Neural-network predictions for known or invented materials (not calculations).

[ML-r2SCAN with HSE06 band edges] orthorhombic Ag2SiSeS2 (space group No. 44), S_Se center, growth conditions most conducive to defect formation (remark: further charges may be stable): formation energy with Fermi level in mid gap = -0.06 eV
[ML-r2SCAN+rVV10] rhombohedral Ba3LaInS6 (space group No. 167), temperature: 300 K: isotopically pure lattice thermal conductivity = 1.80 W/(m K)
[ML-r2SCAN] Ag2PdP2O7 (space group C2/c), (110) surface: surface energy = 0.48 J/m²
[ML-r2SCAN] Ru3Hf/amorphous ZrO2 gate stack, with 2 O/nm² at the interface (remark: a learned potential made the glass): unrelaxed work of separation = 3.50 J/m²
[ML-r2SCAN] rhombohedral RbK(BH4)2 (space group No. 166): formation energy = -0.43 eV per atom
[ML-HSE06] trigonal Ba2ClBr3 (space group No. 164): estimated band gap = 5.65 eV
[ML-r2SCAN+U] BiAlO3 (space group R3c), (11-20) surface, from the bulk band edges: ionization energy = 6.76 eV
[ML-r2SCAN] orthorhombic TiZn2Fe2CuNi12 (space group No. 46): phonon-limited resistivity at 300 K = 17.6 μΩ cm